Estimated by a model fitted to DFT

| formula | functional | remark | result |
|---|---|---|---|
| pyroxene-type BiGaO<sub>3</sub>(001)/SiO<sub>2</sub>(101) (P4<sub>1</sub>2<sub>1</sub>2) interface | ML-predicted r2SCAN+rVV10 | - | work per unit area to separate the interface into two free surfaces 2.6 J/m^2 |
| orthorhombic NbB(111)/cubic LaRh<sub>2</sub>(110) interface | ML-predicted r2SCAN+rVV10 | - | work per unit area to separate the interface into two free surfaces 4.53 J/m^2 |
| orthorhombic Sr<sub>2</sub>SnS<sub>4</sub>(100)/cubic CuCl(110) interface | ML-predicted r2SCAN+rVV10 | - | work per unit area to separate the interface into two free surfaces 0.57 J/m^2 |
| Fm-3m Au(111) on P-421m BaTe3(001) | ML-predicted r2SCAN+rVV10 | this method failed a lab check: work of separation | work per unit area to separate the interface into two free surfaces 0.92 J/m^2 |
| cubic ScPt<sub>3</sub>(110)/L12 NbIr<sub>3</sub>(100) interface | ML-predicted r2SCAN+rVV10 | - | work per unit area to separate the interface into two free surfaces 5.09 J/m^2 |
| Bi(0001) on Li2SiO3(100) (lithium metasilicate structure) | ML-predicted r2SCAN+rVV10 | this method failed a lab check: a work of adhesion's change between two substrates | reversible work per unit area to separate the interface into two free surfaces 0.21 J/m^2 |
| antifluorite K<sub>2</sub>Te(111)/cubic Ba<sub>2</sub>MgWO<sub>6</sub>(111) interface | ML-predicted r2SCAN+rVV10 | - | work per unit area to separate the interface into two free surfaces 0.89 J/m^2 |
| Ti(0001) on K-terminated KMgF<sub>3</sub>(001) | ML-predicted r2SCAN+rVV10 | this method failed a lab check: a work of adhesion's change between two substrates | reversible work per unit area to separate the interface into two free surfaces 0.52 J/m^2 |
| Cmc21 Rb2S3(110) on P63/mmc LiO(10-10) | ML-predicted r2SCAN+rVV10 | - | work per unit area to separate the interface into two free surfaces 0.58 J/m^2 |
| tetragonal HfSiS(001)/hexagonal V<sub>2</sub>AlC(0001) interface | ML-predicted r2SCAN+rVV10 | - | work per unit area to separate the interface into two free surfaces 2.81 J/m^2 |
| hcp Er(0001)/tetragonal Ni<sub>3</sub>P(100) interface | ML-predicted r2SCAN+rVV10 | - | work per unit area to separate the interface into two free surfaces 3.92 J/m^2 |
| Heusler Co<sub>2</sub>MnGe(111)/fcc Au(100) interface | ML-predicted r2SCAN+rVV10 | - | work per unit area to separate the interface into two free surfaces 3.23 J/m^2 |